Output of a DFT surrogate for possibly hypothetical materials (not calculations):

With ML-r2SCAN meta-GGA, we obtain for Cu3 La2 Mg2 Pd1 Te1 (Pm) a shear modulus G of 25 GPa.
Calculations on Be1 O4 Ti2 (P2_1/c) with ML-r2SCAN+rVV10 yield a hole effective mass mh* of 8 m_0.